# Surrogate-model predictions for real and hypothetical materials (not first-principles results)

formula; functional; remark; hole barrier from the first layer into the second [eV]
SrSnO3/CaGe0.25Sn0.75O3 heterojunction, strained to BaTiO3 (001); an ML model of a dielectric-dependent hybrid with spin–orbit coupling; this method failed a lab check; -0.13
β-Al0.75In0.5Ga0.75O3/β-Ga0.75Al1.25O3 heterojunction, strained to β-AlGaO3 (001); an ML model of a dielectric-dependent hybrid with spin–orbit coupling; this method failed a lab check; 0.45
BiLuO3/PbSnO3 heterojunction, strained to KTaO3 (001); an ML model of a dielectric-dependent hybrid with spin–orbit coupling; this method failed a lab check; 0.55
SrHf0.5Zr0.5O3/Ca0.5Sr0.5ZrO3 heterojunction, strained to Ba0.5Ca0.5Sn0.75Ti0.25O3 (001); an ML model of a dielectric-dependent hybrid with spin–orbit coupling; this method failed a lab check; 0.02